Surrogate-model predictions for materials that may not exist (not first-principles results).

crystal	method	remark	CBO (insulator − the semiconductor) [eV]
a-Lu$_{0.6}$Ta$_{0.4}$O$_{1.38}$N$_{0.35}$/GaN stack	ML-r2SCAN with hybrid band edges	a learned potential made the glass; this method failed a lab check	1.17
amorphous Al0.6Mg0.4O0.95N0.24 on 4H-SiC	ML-r2SCAN with hybrid band edges	a learned potential made the glass; this method failed a lab check	0.33
a-In$_{0.8}$Sn$_{0.2}$O$_{1.6}$/GaN stack	ML-r2SCAN with hybrid band edges	a learned potential made the glass; this method failed a lab check	-1.52
a-AlBO$_3$/4H-SiC stack	ML-r2SCAN with hybrid band edges	a learned potential made the glass; this method failed a lab check	2.00
a-Ca$_{0.6}$Si$_{0.4}$O$_{1.2}$N$_{0.13}$/1L-MoS$_2$ stack	ML-r2SCAN with hybrid band edges	a learned potential made the glass; this method failed a lab check	3.28
a-Hf$_{0.7}$Zr$_{0.3}$O$_2$/InGaAs$_2$ stack	ML-r2SCAN with hybrid band edges	a learned potential made the glass; this method failed a lab check	2.68
amorphous Si0.8Zn0.2O1.8 on monolayer MoSe2	ML-r2SCAN with hybrid band edges	a learned potential made the glass; this method failed a lab check	1.83
amorphous Ge0.9Dy0.1O1.95 on GaN	ML-r2SCAN with hybrid band edges	a learned potential made the glass; this method failed a lab check; 4f levels left out	1.00
a-Si$_2$In$_2$O$_7$/GaN stack	ML-r2SCAN with hybrid band edges	a learned potential made the glass; this method failed a lab check	0.29
a-Ho$_{0.7}$Hf$_{0.3}$O$_{1.41}$N$_{0.16}$/Ge stack	ML-r2SCAN with hybrid band edges	a learned potential made the glass; this method failed a lab check; 4f levels left out	2.45
a-Y$_2$Zr$_2$O$_7$/1L-MoTe$_2$ stack	ML-r2SCAN with hybrid band edges	a learned potential made the glass; this method failed a lab check	2.30
amorphous Hf0.8Al0.2O1.9 on Si	ML-r2SCAN with hybrid band edges	a learned potential made the glass; this method failed a lab check	1.56
a-Zr$_{0.8}$Si$_{0.2}$O$_2$/1L-MoSe$_2$ stack	ML-r2SCAN with hybrid band edges	a learned potential made the glass; this method failed a lab check	1.51
amorphous Ti0.8Ca0.2O1.8 on 4H-SiC	ML-r2SCAN with hybrid band edges	a learned potential made the glass; this method failed a lab check	-0.39
a-Nb$_2$Zr$_2$O$_9$/3C-SiC stack	ML-r2SCAN with hybrid band edges	a learned potential made the glass; this method failed a lab check	1.05
a-Ge$_{0.8}$Hf$_{0.2}$O$_2$/GaAs stack	ML-r2SCAN with hybrid band edges, after melting in r2SCAN	this method failed a lab check	1.11
amorphous Nb0.5Ge0.5O1.64N0.41 on GaN	ML-r2SCAN with hybrid band edges	a learned potential made the glass; this method failed a lab check	0.79
amorphous Zn0.6Hf0.4O1.4 on GaN	ML-r2SCAN with hybrid band edges	a learned potential made the glass; this method failed a lab check	0.65
a-Ti$_{0.6}$Ca$_{0.4}$O$_{1.6}$/In$_2$AsP stack	ML-r2SCAN with hybrid band edges	a learned potential made the glass; this method failed a lab check	2.33
a-Hf$_{0.8}$In$_{0.2}$O$_{1.9}$/4H-SiC stack	ML-r2SCAN with hybrid band edges	a learned potential made the glass; this method failed a lab check	-0.03
amorphous Ti0.6Al0.4O1.8 on monolayer MoS2	ML-r2SCAN with hybrid band edges	a learned potential made the glass; this method failed a lab check	0.88
a-Nb$_{0.9}$Mg$_{0.1}$O$_{2.35}$/1L-MoS$_2$ stack	ML-r2SCAN with hybrid band edges	a learned potential made the glass; this method failed a lab check	0.53
a-SrTiO$_3$/GaN stack	ML-r2SCAN with hybrid band edges	a learned potential made the glass; this method failed a lab check	1.69
a-Al$_{0.7}$Si$_{0.3}$ON$_{0.43}$/Si$_3$Ge stack	ML-r2SCAN with hybrid band edges	a learned potential made the glass; this method failed a lab check	1.87